Compound & Symmetry & Theory & Enthalpy of formation [eV/atom] \\
\hline
CaAl$_2$Pb$_2$O$_8$ & P2$_1$/m, no. 11 & ML-DFT (r2SCAN) & -2.19 \\
InAs3O9 & R-3m & ML-r²SCAN+rVV10 & -1.39 \\
MnSbF$_4$ & I4$_1$/amd, no. 141 & ML-r²SCAN+U & -2.29 \\
Ba5Nb3O3F20 & P63/m & ML-DFT (r2SCAN) & -3.74 \\
Na$_8$(O$_2$)(OH)$_6$ & P$\bar{1}$, no. 2 & ML-r²SCAN+rVV10 & -1.39 \\
Cs3Rb3Na6Cd2Br16 & R-3m & ML-r²SCAN+rVV10 & -1.73 \\
Ir3O7 & P21/c & ML-DFT (r2SCAN) & -0.78 \\
YZrAu$_6$ & Pmm2, no. 25 & ML-DFT (r2SCAN) & -0.65 \\